Neural-network predictions for real and hypothetical materials (not simulated directly).

Crystal & Space group & System & Method & Remark & Result \\
\hline
triclinic MgSiTeO$_5$ & P$\bar{1}$, no. 2 & - & ML-r²SCAN+rVV10 & - & estimated energy band gap 4.06 eV \\
a-Nb$_{19.2}$Ba$_{16.4}$O$_{64.4}$ & - & - & ML-DFT-r2SCAN & a learned potential made the glass & static relative permittivity 15.3 \\
epsilon-tungsten hemicarbide & - & (10$\bar{1}$0)-oriented surface & ML-DFT-r2SCAN & - & workfunction 4.20 eV \\
a-P$_{18.3}$Ba$_{10.5}$Hf$_{10.1}$O$_{30.6}$N$_{30.6}$ & - & - & ML-r²SCAN+rVV10 & a learned potential made the glass & elastic modulus 81 GPa \\
Ca4OF6 & P42/nmc & - & ML-DFT-r2SCAN & - & mean κ$_{lat}$ at room temperature with no phonon–isotope scattering (r2SCAN phonon BTE) 5.6 W/m-K \\
rhombohedral MoCr$_2$S & R$\bar{3}$m, no. 166 & - & ML-DFT-r2SCAN & - & Drude plasma energy ħΩ_p 3.36 eV \\
Ta$_3$Au/AlGaN$_2$(000$\bar{1}$) interface & - & - & ML-r²SCAN with HSE06 band edges & this method failed a lab check & n-type Schottky barrier 1.79 eV \\
Mn26H27NO4 & P1 & - & ML-r²SCAN+rVV10 & - & electron band mass 2.9 m_0 \\